Output of a DFT surrogate for real and hypothetical materials (not simulated directly)

amorphous SiO2/HfO2 with a mixed-oxide dipole layer (75% Mo, 25% Ba) / ML-r2SCAN meta-GGA (remark: a learned potential made the glass; this method failed a lab check; the HfO2 is largely crystalline) / threshold voltage shift: -0.675 V
TiPb3O5 [P4/nmm], (001) surface plane / an ML model of the study of adsorption in HSE06+D4 (starting from r2SCAN's structures) / H adsorption energy (HSE06+D4): 0.66 eV
Al2InSb3 [Cc] / ML-r2SCAN+rVV10 / effective mass (holes): 0.38 m₀
Sc4SnH2Se2O14 [P1] / ML-r2SCAN meta-GGA / elastic shear modulus: 42.6 GPa
Y3PON4 [Cm] / ML-r2SCAN meta-GGA / effective mass (holes): 1.28 m₀
TiTaCAs [P63mc] / ML-r2SCAN meta-GGA / estimated band gap: 0.00 eV
antimonene monolayer on a TiC(100) electrode / ML-r2SCAN+rVV10 / work of separation without relaxation: 0.60 J/m^2
Pd2Si on SiGe(001) / ML-r2SCAN meta-GGA / interfacial energy σ: 0.96 J/m^2
PtIrMoTa [Pmmm] / ML-r2SCAN meta-GGA / free-carrier plasma frequency: 6.34 eV
NiTi4Si [P4/mcc], V(Ni)^{×} center, at the Ni-rich extreme / ML-r2SCAN meta-GGA / defect formation energy: 2.29 eV
Ga2Rh3Ca [P6/mmm], (10-10) surface plane / ML-r2SCAN meta-GGA / hydrogen adsorption energy calculated with the r²SCAN functional: -0.80 eV
PtSe2 monolayer on an Ag(110) electrode / ML-r2SCAN+rVV10 with HSE06 band edges (remark: this method failed a lab check) / Ec − EF at the interface: 0.70 eV